Surrogate-model predictions

A pair made of oxygen on a lattice site and vanadium on a lattice site in cubic diamond (C) was studied in ML-hybrid DFT (HSE06), where its binding energy (O_C (q = 0) + vanadium_C (q = 0) → (O_C-vanadium_C) (q = 0), isolated defects minus complex) equals 4.06 eV.